Crystal, Symmetry, Method, Enthalpy of formation [eV atom⁻¹]
CoRh4Ir4, "I4/mmm, #139", ML-r2SCAN meta-GGA, 0.01
Re4Ag3Ir, "P-6m2, #187", ML-r2SCAN meta-GGA, 0.17
PdIrO4, "Cmmm, #65", ML-HSE06 hybrid DFT, -0.59
Ca3AlAs3, Pnma, ML-r2SCAN+rVV10, -1.28
ThNi2B2, "I4/mmm, #139", ML-DFT (PBEsol), -0.51
CaCuS2, "P4/mmm, #123", ML-HSE06 hybrid DFT, -1.16
Pt2Ca8AgAu13, "Cmm2, #35", ML-r2SCAN meta-GGA, -0.75
SrMg12Sc3, "P63/mmc, #194", ML-r2SCAN meta-GGA, 0.00
Sn(SeO3)2, "P-3, #147", ML-r2SCAN meta-GGA, -1.09
Ca2GaPN4, "I-4, #82", ML-r2SCAN meta-GGA, -1.07
MgTi2Si3, P-3m1, ML-r2SCAN meta-GGA, -0.39
FeW3Mo4, "Pmmm, #47", ML-r2SCAN meta-GGA, 0.08
Mg9O8(OAg)F, "P21, #4", ML-HSE06+D3, -2.71
SrCd2Te2S, "I41md, #109", ML-r2SCAN+rVV10, -1.05
CsAg2Si4O10F, "P-1, #2", ML-r2SCAN meta-GGA, -2.34
Sc5Li2Mg2, "Cmce, #64", ML-r2SCAN meta-GGA, 0.03
Ba16Cr16Sb3N21, "P4/mmm, #123", ML-r2SCAN meta-GGA, -0.88
LaTeF, "P63/mmc, #194", ML-r2SCAN+rVV10, -3.10
GdZnSi3, "Cmmm, #65", ML-r2SCAN+rVV10, -0.35
LaIn2Ga2Co, "R3m, #160", ML-r2SCAN meta-GGA, -0.32
Ti3Nb13, "Amm2, #38", ML-DFT (PBEsol), 0.03
Ag12Mg2W3O17, "P-1, #2", ML-r2SCAN+rVV10, -1.31
CsLiHfO3, "P-1, #2", ML-r2SCAN meta-GGA, -2.82
VPd3Pt3, "P63/m, #176", ML-r2SCAN meta-GGA, -0.30